compound  space group  theory  result
Zr6BeI12  R-3  ML-r²SCAN  predicted band gap 0.7 eV
bromine in silver at 900 K  -  ML-r²SCAN  free energy of segregation to grain boundaries -0.5 eV